Estimated by a model fitted to DFT

When the Ir3Ge7(110)/InGaSb2(100) [zincblende (110)] interface is calculated with ML-predicted r2SCAN+rVV10 (remark: this method failed a lab check: work of separation), the work of separation is 1.4 J/m².